Machine-learning estimates, not calculations

With ML-r²SCAN+rVV10, we obtain for NbGa3(101) [I4/mmm]/KBr(110) [Fm-3m] (remark: this method failed a lab check: work of separation) an interface separation energy of 0.52 J m-2.
Calculations on CuAl(11-2) [C2/m]/VTc(100) [Pm-3m] with ML-r²SCAN+rVV10 yield an interface separation energy of 4.32 J m-2.
With ML-r²SCAN+rVV10, we obtain for HfGe2(010) [Cmcm]/ZrB2(0001) [P6/mmm] an interface separation energy of 4.67 J m-2.
With ML-r²SCAN+rVV10, we obtain for V2GaC(0001) [P63/mmc]/ZrGe2(021) [Cmcm] an interface separation energy of 3.97 J m-2.